Rough figures, taken from calculations and perturbed at random

Compound	Symmetry	Case	Method	Remark	Result
orthorhombic HfO2	Pca21	Ti_Hf–Zr_Hf pair	approximate HSE06	-	association energy (neutral pair from neutral constituents, isolated defects minus complex) -0.66 eV
AlN	-	Li_Al–Li_Al pair	approximate HSE06	Li_Al–Li_Al(-4) may not be converged; Li_Al–Li_Al can rearrange into a lower defect	association energy (Li_Al^-2 + Li_Al^-2 → (Li_Al-Li_Al)^-4, isolated defects minus complex) -2.21 eV
bixbyite In2O3	Ia-3	Mg_In–Mo_In pair	approximate HSE06	at or just beyond a band edge in HSE06	(0/+1) thermodynamic transition level above the valence band edge 2.26 eV
4H-SiC	-	Cl_C–Ti_Si pair	approximate HSE06	-	(0/+1) thermodynamic transition level above the valence band edge 2.79 eV
α-Al2O3	R-3c	Hf_Al–H_i pair	approximate HSE06	-	association energy (Hf_Al^+1 + H_i^-1 → (Hf_Al-H_i)^0, isolated defects minus complex) 1.94 eV
beta-Ga2O3	C2/m	Cl on O's site next to Zr on Ga's site	approximate HSE06	the host may rearrange around Cl_O–Zr_Ga(0); at or just beyond a band edge in HSE06	(0/+2) thermodynamic transition level above the valence band edge 4.25 eV
GaN	-	Mn_Ga–Sn_Ga pair	approximate HSE06	-	association energy (neutral pair from neutral constituents, isolated defects minus complex) 2.47 eV
baddeleyite (ZrO2)	-	C_O–La_Zr pair	approximate HSE06	-	association energy (C_O^+1 + La_Zr^-1 → (C_O-La_Zr)^0, isolated defects minus complex) 0.55 eV
diamond (C)	-	As_C–Mg_C pair	approximate HSE06	-	association energy (As_C^+1 + Mg_C^0 → (As_C-Mg_C)^+1, isolated defects minus complex) 2.64 eV
ZnO	-	Ag_Zn–In_Zn pair	approximate HSE06	-	association energy (Fermi level at the conduction band minimum, isolated defects minus complex) 0.64 eV
alpha-quartz SiO2	P3221	Ge on Si's site next to Ge on Si's site	approximate HSE06	-	association energy (Ge_Si^0 + Ge_Si^0 → (Ge_Si-Ge_Si)^0, isolated defects minus complex) 0.41 eV
tetragonal GeO2	-	V_O–V_O pair	approximate HSE06	-	(+1/+2) thermodynamic transition level above the valence band edge 2.74 eV